# Values estimated by a neural network for real and hypothetical materials

[ML-r2SCAN+rVV10] a-Zr30.4Sr8.1O46.7N14.8 (remark: a learned potential made the glass): Young's modulus = 115 GPa
[ML-r2SCAN+rVV10] a-H-Co-Si-O (27 at.% Co, 24 at.% Si and 6 at.% O, balance H, 2.284 g/cm3) (remark: a learned potential made the glass): Young's modulus = 127 GPa
[ML-r2SCAN+rVV10] a-Te-S-In-Ag (27 at.% S, 25 at.% In and 13 at.% Ag, balance Te) (remark: a learned potential made the glass): Young's modulus = 32.3 GPa
[ML-r2SCAN] Fe-Ta-P metallic glass (17 at.% Ta and 11 at.% P, balance Fe) (remark: a learned potential made the glass; the modulus is about 15% above a fully relaxed glass's): Young's modulus = 153 GPa
[ML-r2SCAN+rVV10] a-LaSiON (35.1 at.% La, 6.2 at.% Si, 45.8 at.% O and 12.9 at.% N) (remark: a learned potential made the glass): Young's modulus = 78 GPa
[ML-r2SCAN+rVV10] Lu-Hf-Ge metallic glass (35 at.% Hf and 14 at.% Ge, balance Lu) (remark: a learned potential made the glass): Young's modulus = 75 GPa
[ML-r2SCAN+rVV10] a-Zr-La-Pb-O (cation ratio Zr:La:Pb = 61:23:16) (remark: a learned potential made the glass): Young's modulus = 95 GPa
[ML-r2SCAN+rVV10] a-As-Te-Se (36 at.% Te and 6 at.% Se, balance As) (remark: a learned potential made the glass): Young's modulus = 20.9 GPa